Estimated by a model fitted to DFT

## NbAs (101) [I4_1md] covered by TaB2 (10-11) [P6/mmm]
ML-estimated r2SCAN+rVV10 results
work per unit area to separate the interface into two free surfaces: 2.35 J/m2